Task: estimate the ML-r²SCAN result for LaAgCdP₂ (P3m1).
Answer: largest effective transverse piezoelectric coefficient of a clamped film 0.57 C/m2

Task: estimate the ML-r²SCAN result for Be₂GeSiP₄ (I-4).
Answer: largest effective transverse piezoelectric coefficient of a clamped film 0.135 C/m2

Task: estimate the ML-r2SCAN+rVV10 and r2SCAN result for AgInGeSe₄ (I-4).
Answer: largest effective transverse piezoelectric coefficient of a clamped film 0.240 C/m2

Task: estimate the ML-r2SCAN+U and HSE06 result for ZrP3O9 (Cc).
Answer: largest effective transverse piezoelectric coefficient of a clamped film 0.162 C/m2

Task: estimate the ML-r²SCAN result for LiBe₂InS₄ (I-42m).
Answer: largest effective transverse piezoelectric coefficient of a clamped film 0.156 C/m2

Task: estimate the ML-r2SCAN+U result for Mg₂W₃O₈ (P6₃mc).
Answer: largest effective transverse piezoelectric coefficient of a clamped film 0.43 C/m2

Q: What does ML-r2SCAN and HSE06 give for CuAlCr₄S₈ (F-43m)?
A: The largest effective transverse piezoelectric coefficient of a clamped film is 0.053 C/m2.

Q: What does ML-r²SCAN give for SrCaSi (F-43m)?
A: The largest effective transverse piezoelectric coefficient of a clamped film is 0.100 C/m2.